Machine-learning estimates, not calculations

Ti migration by the interstitial mechanism in SiC in F-43m (3C, charge +1) was studied in ML-estimated r2SCAN, where its rate-limiting migration barrier equals 2.35 eV.
Within ML-HSE06, Mg on Si's site next to interstitial Cr in Si-I is found to have a complex binding energy, Mg_Si(-2) + Cr_i(+1) → Mg_Si–Cr_i(-1) of 1.28 eV.
Nb_int(+5) in Ga2O3 (β-phase) was studied in ML-r2SCAN, where its rate-limiting migration barrier equals 1.56 eV.
Within ML-predicted r2SCAN, mobile interstitial O in TiSi2 in Fddd (C54) is found to have a migration barrier of 1.02 eV.
Mg on the Si site next to interstitial Na in α-quartz SiO2 was studied in ML-predicted HSE06, where its complex binding energy for total charge +1 equals 0.99 eV.
Within surrogate r2SCAN, the Pt interstitial with charge +4 in TiO2 (rutile) is found to have a long-range migration barrier of 1.66 eV.
Within ML-predicted HSE06, the S_O-N_i pair in cuprite (Cu2O) (remark: shallow levels aren't counted) is found to have a 0/-1 level, VBM-referenced of 1.26 eV.
Within surrogate HSE06, a complex of a V_Hf vacancy and a V_Hf vacancy in monoclinic HfO2 in P21/c (remark: shallow levels aren't counted) is found to have a 0/-2 ionization level above the VBM of 1.73 eV.
Within ML-HSE06, B on the Al sublattice immediately neighbouring Mn substituting for Al in wurtzite AlN in P63mc is found to have a binding energy of the complex formed via B_Al(0) + Mn_Al(+1) → B_Al–Mn_Al(+1) of 0.33 eV.
Within ML-estimated HSE06, the nearest-neighbour configuration of the O_F substitutional defect and substitutional In on the Ca site in fluorite CaF2 is found to have an association energy for In_Ca(+1) + O_F(+1) → In_Ca–O_F(+2) of -0.31 eV.
The first-neighbour pair formed by P on the O sublattice and the O interstitial in Hf0.5Zr0.5O2 in hafnia's polar orthorhombic form, with Hf and Zr in alternate (001) planes was studied in surrogate HSE06, where its binding energy (positive if they attract) (Fermi level at mid-gap) equals 2.12 eV.
Within ML-estimated HSE06 hybrid DFT, a pair made of an arsenic atom occupying a selenium lattice site and interstitial vanadium in 2H-WSe2 (remark: shallow levels aren't counted) is found to have a (+1/0) CTL above the VBM of 1.22 eV.
Within ML-HSE06, a complex of Ga in place of one In atom and the P vacancy in zinc-blende InP is found to have a binding energy (attraction positive) for Ga_In(0) + v_P(+1) → Ga_In–v_P(+1) of 0.2 eV.
Within ML-HSE06, Be on Al's site next to Fe on Al's site in α-Al2O3 (remark: shallow levels aren't counted) is found to have a +2/+1 level below the conduction band minimum of 7.72 eV.
Within surrogate HSE06, S on O's site next to Y on Ge's site in quartz-type GeO2 is found to have a binding energy for S_O(0) + Y_Ge(-1) → S_O–Y_Ge(-1) of 0.25 eV.
F on the N sublattice and the H_i defect side by side in hexagonal BN was studied in ML-predicted HSE06, where its fixed-charge binding energy for F_N(0) + H_i(-1) → F_N–H_i(-1) equals 1.22 eV.
Within ML-predicted r2SCAN, Br interstitial with charge -1 in BAs (zinc-blende) is found to have a kinetic barrier to long-range diffusion of 1.48 eV.
A Ga_Ge substitution next to a Be_i interstitial in SiGe, ordered as zinc blende (the real alloy is random) was studied in ML-estimated HSE06, where its binding energy (positive if they attract) (Ga_Ge(-1) + Be_i(0) → Ga_Ge–Be_i(-1)) equals 0.15 eV.
One La atom in place of a host In atom directly beside an extra F atom between lattice sites in c-In2O3 was studied in ML-predicted HSE06, where its neutral binding energy equals 0.57 eV.
Ti_int with charge +1 in C in Fd-3m (diamond-cubic) was studied in ML-predicted r2SCAN, where its migration barrier equals 2.04 eV.
Within ML-HSE06, the La_Ga-Ta_Zn pair in InGaZnO4 in P2/m (an ordered alloy) (remark: shallow levels aren't counted) is found to have a ε(+3/+2) referenced to the valence band edge of 2.44 eV.
Within estimated r2SCAN, the Y_Si–V_Si complex in fluorite-type CoSi2 is found to have a kinetic barrier to long-range diffusion of 2.36 eV.
Within estimated HSE06, H at an interstitial site and interstitial Mn side by side in molybdenite (MoS2) in P63/mmc is found to have an energy gain upon H_i(0) + Mn_i(+1) → H_i–Mn_i(+1) of 1.48 eV.
Within surrogate r2SCAN, the interstitial Co atom, q = +3 in bixbyite Y2O3 is found to have a kinetic barrier to long-range diffusion of 1.59 eV.
Interstitial vanadium diffusion in rhombohedral YOF in R-3m (rhombohedral, doubly positive) was studied in ML-estimated r²SCAN, where its migration barrier equals 2.06 eV.
Within surrogate HSE06, the +2 state of diffusing Pt interstitials in MgO (rock-salt) is found to have a kinetic barrier to long-range diffusion of 1.24 eV.
The Ag_Cd-Mg_Cd pair in sphalerite-type CdTe was studied in estimated HSE06 (remark: shallow levels aren't counted), where its transition level below conduction band (0/-1) equals 1.33 eV.
Within surrogate HSE06, the nearest-neighbour configuration of the Li_i defect and the C_O substitutional defect in rutile SnO2 is found to have a complex binding energy with E_F at the conduction band's bottom of 0.54 eV.
N replacing a Sb atom paired with Te on the Sb site in zinc-blende GaSb was studied in estimated HSE06, where its binding energy (positive if they attract) (Fermi level at the conduction band's bottom) equals 0.16 eV.
Ge replacing a Ga atom next to Mg at a Ga site in zinc-blende GaP was studied in ML-predicted HSE06, where its binding energy (attraction positive) for Ge_Ga(+1) + Mg_Ga(-1) → Ge_Ga–Mg_Ga(0) equals 0.37 eV.
N in interstitial configuration in charge state +1 in HfSiO4 in I41/amd (zircon-type) was studied in estimated r2SCAN, where its rate-limiting migration barrier equals 2.03 eV.
Substitutional nitrogen on the arsenic sublattice paired with substitutional sodium on the gallium sublattice in zinc-blende GaAs in F-43m was studied in ML-estimated HSE06 (remark: shallow levels aren't counted), where its thermodynamic charge transition level (-1/-2) from the valence band equals 0.33 eV.